Estimates, from a fitted model

Columns: ML-estimated volume per atom [Å³]; ML-estimated Debye temperature [K]; ML-estimated melting temperature [K]
LiSm(MoO4)2 = 13.46, 347, 1400
AsH3OF6 = 11.32, 237, 310
GdB4H2ClO8 = 10.75, 484, 1100
TaH6As2F3O2 = 12.21, 220, 450
TaSeTe = 24.1, 169, 1500
CuAs7S7NCl = 23.6, 202, 610
TaPt2B4 = 10.24, 393, 1900
CdIn3H8BrN = 15.48, 187, 510
GaSb2H15Te5Cl4 (P21/c) = 19.40, 161, 430
Tl5S9 = 25.7, 149, 670
Tb3InC = 23.6, 311, 1900
Cs3Sb1.15Bi0.85Cl9 (P321) = 33.7, 147, 860
Ag7H6SBrN2F = 14.35, 181, 700
Cs3Sb0.24Bi1.76Cl9 = 33.4, 143, 930
Ta6CH16 = 7.69, 376, 1000
CrAsO = 14.28, 347, 1400